Estimates, from a fitted model

Columns: ML-estimated work function [eV]; ML-estimated bulk modulus B [GPa]; ML-estimated formation energy [eV/atom]
Ag2.91Cu0.09BiS4, 5.32 43.6 -0.17
Co0.73Mn0.27, 4.66 167 -0.11
Ca2LiCI3N2, 4.38 26.5 -1.19
Pr3LuSbP3, 3.92 77 -1.57
NaAlCu0.1S1.9O8, 5.65 44.7 -2.09
Bi1.95Tl0.05Te, 4.64 40.4 -0.13
monoclinic MnNbS3 (C2/m, monoclinic), 4.69 68 -1.17
CuNa, 2.68 24.2 0.13
InRuS3, 5.03 80 -0.60
Sb0.85As0.15, 4.58 40.9 -0.03
monoclinic Au0.1B0.9F3N4O4 (P21/c, monoclinic), 5.97 10.7 -0.69
AlF, 4.02 57 -2.57
Ru0.89Os0.08Ir0.03As1.4P0.6, 4.90 170 -0.45
CuCa, 2.85 35.3 -0.10
Ga2Rh, 4.48 144 -0.57
PtSe, 5.40 104 -0.32